Within ML-r²SCAN+rVV10, Ba2IrSnN in P4/mmm is found to have a ħω_p of 4.49 eV.
Within ML-r2SCAN meta-GGA, Ca3CuNi5Ir4 in R3m is found to have a ħω_p of 2.83 eV.
Within ML-r2SCAN meta-GGA, Os5B3 in I4/mcm is found to have a ħω_p of 3.81 eV.
La2Zn5Ag12Bi3P8 in P-4 was studied in ML-r2SCAN meta-GGA, where its ħω_p equals 2.63 eV.
Mn2NbGe6 in C222 was studied in ML-r2SCAN meta-GGA, where its ħω_p equals 2.36 eV.
La3Pt2Ag4 in C2/m was studied in ML-r2SCAN meta-GGA, where its ħω_p equals 3.64 eV.
Within ML-r2SCAN meta-GGA, HfHg12 in Fm-3m is found to have a ħω_p of 4.22 eV.
Within ML-r2SCAN meta-GGA, LaSrPdPt in Amm2 is found to have a ħω_p of 4.09 eV.
Ba6Mg2Cu13Sn3Ge10 in P-6m2 was studied in ML-r2SCAN meta-GGA, where its ħω_p equals 3.34 eV.
Within ML-r2SCAN meta-GGA, CaIrAuIn in C2/m is found to have a ħω_p of 4.22 eV.
ScNi3Si2 in P212121 was studied in ML-r2SCAN meta-GGA, where its ħω_p equals 2.14 eV.
Ga2BiAs in P-4m2 was studied in ML-r²SCAN+rVV10, where its ħω_p equals 0.95 eV.
SrAuTl2Si in Imm2 was studied in ML-r2SCAN meta-GGA, where its ħω_p equals 4.30 eV.
Within ML-r2SCAN meta-GGA, Mg4PdSn in P31m is found to have a ħω_p of 4.37 eV.
BaPdGa in Pnma was studied in ML-r2SCAN meta-GGA, where its ħω_p equals 3.12 eV.
SrMgSn6 in Amm2 was studied in ML-r2SCAN meta-GGA, where its ħω_p equals 5.11 eV.
Within ML-r2SCAN meta-GGA, NdSc3Ga4Co8C4 in Cmcm is found to have an intraband plasma energy at the r2SCAN level of 1.87 eV.
Sr3Ni2Al9 in Immm was studied in ML-r2SCAN meta-GGA, where its ħω_p equals 3.43 eV.
Cr3Co7 in C2/m was studied in ML-r²SCAN, from the Fermi surface, where its average plasma frequency equals 3.19 eV.
Within ML-r2SCAN meta-GGA, Sc2As2Pt2Rh6W in Pmm2 is found to have a ħω_p of 2.97 eV.
La3Ga8 in Immm was studied in ML-r2SCAN meta-GGA, where its ħω_p equals 3.30 eV.
ZnIn2Tl8 in P4/mmm was studied in ML-r2SCAN meta-GGA, where its ħω_p equals 6.51 eV.
Sc4Pt2CuZn in R-3m was studied in ML-r2SCAN meta-GGA, where its ħω_p equals 4.60 eV.
BaCaOs10 in Pbam was studied in ML-r2SCAN meta-GGA, where its ħω_p equals 3.60 eV.
Within ML-r2SCAN meta-GGA, Sn2PtIn8 in P4/mmm is found to have a ħω_p of 6.25 eV.
La2ScMg3 in P4/mmm was studied in ML-r2SCAN meta-GGA, where its ħω_p equals 2.87 eV.
La2Ir2W3 in C2/m was studied in ML-r2SCAN meta-GGA, where its ħω_p equals 3.06 eV.
Within ML-r2SCAN meta-GGA, LaAu2ZnGe in I-4m2 is found to have a ħω_p of 4.72 eV.
Within ML-r2SCAN meta-GGA, Co6Ge5 in C2/m is found to have a ħω_p of 2.40 eV.
Within ML-r2SCAN meta-GGA, FNi2Ga5 in Immm is found to have a ħω_p of 5.18 eV.
Within ML-r2SCAN meta-GGA, PdGa4Al2 in Cmmm is found to have an intraband plasma energy at the r2SCAN level of 6.79 eV.
TiCo4Mo3Ir6Pt2 in P4/mmm was studied in ML-r2SCAN meta-GGA, where its ħω_p equals 4.00 eV.